ML-r²SCAN+rVV10 predicts that amorphous Ta28Bi72 (remark: a learned potential made the glass) has a tensile modulus of 39.1 GPa.
ML-r²SCAN gives an AuCu4Y(101) slab (C2) a surface formation energy of 1.49 J m-2.
ML-DD-r²SCANH with spin-orbit coupling gives LiCa2AlSb2Se (P2/m) a predicted bandgap of 1.24 eV.
ML-r²SCAN predicts that a Zn6GeSn2Se12(103) slab (I-42m) has an E_vac − E_VBM of 5.77 eV.